Estimates for ideal, clean interfaces

Within ML-estimated r2SCAN+rVV10, Na2PtO2(001) (Immm) on a NaF(100) (Fm-3m) substrate is found to have a W_sep of 0.52 J m⁻². MoSi2(101) (I4/mmm) on a Cu3Al(001) (Pmmn) substrate was studied in ML-estimated r2SCAN+rVV10, where its W_sep equals 3 J m⁻². P6/mmm YGa2(10-11) on R-3m B6As(01-12) was studied in ML-estimated r2SCAN+rVV10 (remark: this method failed a lab check: work of separation), where its W_sep equals 2.34 J m⁻². Within ML-estimated r2SCAN+rVV10, Co(10-11) (P63/mmc) on a LuNbO4(110) (C2/c) substrate (remark: this method failed a lab check: work of separation) is found to have a W_sep of 1.19 J m⁻². Within ML-estimated r2SCAN+rVV10, LiGa(111) (Fd-3m) on a Ga2O3(0001) (R-3c) substrate (remark: this method failed a lab check: work of separation) is found to have a W_sep of 1.93 J m⁻². Cs(111) (Im-3m) on a WC(10-11) (P-6m2) substrate was studied in ML-estimated r2SCAN+rVV10, where its W_sep equals 0.76 J m⁻². ScB2(0001) (P6/mmm) on a NbB2(0001) (P6/mmm) substrate was studied in ML-estimated r2SCAN+rVV10, where its W_sep equals 8.45 J m⁻². Within ML-estimated r2SCAN+rVV10, Co2MnSi(111) (Fm-3m) on a BN(0001) (P63/mmc) substrate (remark: this method failed a lab check: work of separation) is found to have a W_sep of 0.71 J m⁻².